Properties predicted by machine learning (not calculations):

Calculations on ScTa4C4 (P-3m1) with ML-r2SCAN yield an elastic constant (C11) of 527 GPa. Calculations on CaFe3Zn2 (P6/mmm) with ML-r2SCAN yield an elastic constant (C11) of 147 GPa. With ML-r2SCAN, we obtain for hexagonal Pr8SiP7Pd7Pt (P63/mmc) an elastic constant (C11) of 182 GPa. Calculations on tetragonal Mg2CuInO3Se (P4/nmm) with ML-r2SCAN yield an elastic constant (C11) of 212 GPa. With ML-r2SCAN, we obtain for tetragonal Ba3CaW4O16 (I41/a) an elastic constant (C11) of 99 GPa. Calculations on orthorhombic La5Ni (Cmmm) with ML-r2SCAN yield an elastic constant (C11) of 46 GPa. Calculations on monoclinic Zr3Ag4Al2 (C2/m) with ML-r2SCAN yield an elastic constant (C11) of 178 GPa. Calculations on trigonal La8In24CuIr3 (P3m1) with ML-r2SCAN yield an elastic constant (C11) of 110 GPa. Calculations on monoclinic Cu2GaAlSe2O2 (C2) with ML-r2SCAN yield an elastic constant (C11) of 141 GPa. With ML-r2SCAN, we obtain for Ca3Pt2O7 (P-3m1) an elastic constant (C11) of 223 GPa. With ML-r2SCAN, we obtain for La8Hf7Ti8AlIr16 (P-6m2) an elastic constant (C11) of 216 GPa. With ML-r2SCAN, we obtain for tetragonal Sc2AgO4 (I4/mmm) an elastic constant (C11) of 305 GPa. With ML-r2SCAN, we obtain for MgAuGe2 (P4/mmm) an elastic constant (C11) of 110 GPa. With ML-r2SCAN, we obtain for SrBi2Te4 (R-3m) an elastic constant (C11) of 61 GPa. Calculations on orthorhombic Rb2AuBi (Cmcm) with ML-r2SCAN+rVV10 yield an elastic constant (C11) of 29 GPa. Calculations on tetragonal MgBaZn2Se4 (I-42m) with ML-r2SCAN+rVV10 yield an elastic constant (C11) of 77 GPa.